Machine-learning estimates for real and hypothetical materials (not first-principles results).

formula; space group; method; average phonon frequency [cm-1]
Cs2SnF6 (cesium hexafluorostannate); Fm-3m, cubic; ML-DFT-r2SCAN; 218
Ba7Si(BO3)6; R-3, rhombohedral; ML-DFT-r2SCAN; 464
Ti2CuNi8Sn3; I-4m2, tetragonal; ML-DFT-r2SCAN; 176
TlLaCaO3; P2_1/m, monoclinic; ML-DFT-r2SCAN; 231
Ba2MoO4; Pc; ML-r2SCAN+U; 262
SrCaP2O7; C2, monoclinic; ML-DFT-r2SCAN; 467
Sr3Lu2Ga6Ge2O19; Fd-3m, cubic; ML-DFT-r2SCAN; 358
CaSn3Pd3Pt; Cmmm; ML-DFT-r2SCAN; 117